Estimates for ideal, clean interfaces

ML-r²SCAN+rVV10 gives hexagonal GaS(0001) with an orthorhombic CoGe$_{2}$(110) overlayer (remark: this method failed a lab check: work of separation) an ideal work of separation (W$_{sep}$) of 0.64 J/m2.